Surrogate-model predictions for known or invented materials

tetragonal Au5SF4 in I4/m by ML-DFT-r2SCAN → imaginary part of the dielectric constant due to interband transitions at 1.25 eV 2.84
orthorhombic TiTbZn2 in Cmcm by ML-DFT-r2SCAN → imaginary part of the dielectric constant due to interband transitions at 1.25 eV 26.2
monoclinic Al3Au8 in C2/m by ML-DFT-r2SCAN → imaginary part of the dielectric constant due to interband transitions at 1.25 eV 32.3
tetragonal MgWAg2 in P4/mmm by ML-DFT-r2SCAN → imaginary part of the dielectric constant due to interband transitions at 1.25 eV 26.2
orthorhombic Mg3Ge2Sn3 in Cmcm by ML-DFT-r2SCAN → imaginary part of the dielectric constant due to interband transitions at 1.25 eV 40.6
cubic BaNdCu2 in Pm-3m by ML-DFT-r2SCAN → imaginary part of the dielectric constant due to interband transitions at 1.25 eV 9.7
orthorhombic DyY6Bi2Se7 in P212121 by ML-DFT-r2SCAN → imaginary part of the dielectric constant due to interband transitions at 1.25 eV 4.64
tetragonal Sr2AuZn3Al4 in P-4m2 by ML-DFT-r2SCAN → imaginary part of the dielectric constant due to interband transitions at 1.25 eV 17.1
orthorhombic ordered Hf1.5Zr0.5As0.75P0.25 in Pbcn by ML-DFT-r2SCAN → imaginary part of the dielectric constant due to interband transitions at 1.25 eV 28.6
tetragonal Sr2CaGa4Ge3 in P-4m2 by ML-DFT-r2SCAN → imaginary part of the dielectric constant due to interband transitions at 1.25 eV 25.4
monoclinic Y2Lu4Mn3Te3 in Cm by ML-DFT-r2SCAN → imaginary part of the dielectric constant due to interband transitions at 1.25 eV 18.6
orthorhombic NbAgSi in Pnma by ML-DFT-r2SCAN → imaginary part of the dielectric constant due to interband transitions at 1.25 eV 29.5
CaCuAl in P21/c by ML-DFT-r2SCAN → imaginary part of the dielectric constant due to interband transitions at 1.25 eV 32.5
tetragonal ErFe2Ge2C in P4/mmm by ML-DFT-r2SCAN → imaginary part of the dielectric constant due to interband transitions at 1.25 eV 24.8
orthorhombic MgRhCu2 in P21212 by ML-DFT-r2SCAN → imaginary part of the dielectric constant due to interband transitions at 1.25 eV 27.8
orthorhombic ScNi3B2 in Imma by ML-DFT-r2SCAN → imaginary part of the dielectric constant due to interband transitions at 1.25 eV 27.1